About these data: all values are estimated by a machine-learned model of the named method and are neither calculated nor measured. Some random noise has been added.

According to ML-r2SCAN+rVV10, the relaxed interfacial work of separation for Cr(110) on rock salt-type LiCl(001) with N at a coverage of 0.79 ML between them (remark: this method failed a lab check: a work of adhesion's change between two substrates) equals 0.39 J/m2.
The ML-r2SCAN+rVV10 value of the relaxed film-substrate work of separation for the Sb(0001)/B-ended ZrB2(0001) (aluminium diboride structure) interface after the addition of 13.5 atoms/nm² of Cr (remark: this method has passed no lab check, and failed one on pairs that react) is about 3.21 J/m2.
Entry for the In(101)/Al-ended 211 MAX-type V2AlC(0001) stack with Mn at 9.3 atoms per nm² between the layers (remark: not checked against measurements): ML-r2SCAN relaxed interfacial work of separation = about 2.24 J/m2.
The relaxed separation work for the Ir(001)/anti-CdI2-type Nb2C(01-11) interface after the addition of Cr impurities at 2.3e14 cm⁻² (remark: not checked against measurements), according to ML-r2SCAN, is about 4.4 J/m².
What does ML-r2SCAN+rVV10 give for the relaxed work of separation (impurity left on the energetically preferred surface) of an overlayer of Ga(010) on WSi2(001) (molybdenum disilicide structure) with 11.9 C atoms per square nanometre at the buried interface (remark: this method has passed no lab check, and failed one on pairs that react)? 1.1 J/m².
The predicted impurity-modified work of separation for the Cu(001)-on-rock salt-type NbC(110) interface carrying F at 0.78 monolayer coverage (remark: not checked against measurements), using ML-r2SCAN, is about 1.0 J/m².
Here the work of separation (relaxed separated slabs minus the joined interface, per unit area, with the impurity on its preferred side) for the interface between Sb(0001) and C40-type TaSi2(10-11) containing 12.9 O atoms per square nanometre (remark: this method has passed no lab check, and failed one on pairs that react) is given by ML-r2SCAN+rVV10 as 0.27 J/m2.
For the Rh(001)/CaF2(111) (fluorite structure) junction incorporating 8.9 Cl atoms per square nanometre (remark: not checked against measurements), the ML-r2SCAN work of separation is 0.1 J/m².
In this work, the relaxed separation work for the W(110)/TaN-ended ε-Fe2N-type Ta2N(10-11) boundary decorated with 9.9 atoms of Cl per square nanometre (remark: not checked against measurements) at the ML-r2SCAN level is about 0.4 J/m².
[ML-r2SCAN] The work of adhesion (energy per area to part the interface into relaxed surfaces, leaving the impurity where the energy is lower) for the interface between TiN(001) and LaAlO3(11-20) (rhombohedral perovskite structure) containing Cl at 7.4 atoms per nm² (remark: not checked against measurements) is 0.5 J/m2.
System: an overlayer of Ni(001) on CaF2(111) (fluorite structure) with O at 1/2 monolayer coverage at the buried interface (remark: this method failed a lab check: a work of adhesion's change between two substrates); functional: ML-r2SCAN+rVV10; separation energy per unit area (after relaxation, impurity kept on the side that minimizes the energy): 0.54 J/m2.
With exchange and correlation described by ML-r2SCAN+rVV10, the work of separation (relaxed separated slabs minus the joined interface, per unit area, with the impurity on its preferred side) for the Sn(100)/B-ended aluminium diboride-type ZrB2(0001) stack with 8.0e14 O atoms per square centimetre between the layers (remark: this method has passed no lab check, and failed one on pairs that react) is 1.04 J/m².
Within the ML-r2SCAN approximation, the relaxed work of adhesion for Nb(110) on Pb-ended PbTiO3(100) (tetragonal perovskite structure) with O at an areal density of 4.6 nm^-2 between them (remark: not checked against measurements) takes the value 0.4 J/m2.
For a system consisting of the Cu(111)/TiN(001) (rock salt structure) stack with 7.0e14 atoms/cm² of P between the layers (remark: not checked against measurements), the ML-r2SCAN relaxed work of separation is 0.7 J/m².
